# Machine-learning estimates for possibly hypothetical materials

SiLaYTiOx glass (Si:La:Y:Ti = 45:29:21:5); an ML model of a learned potential; density 4.3 g/cm³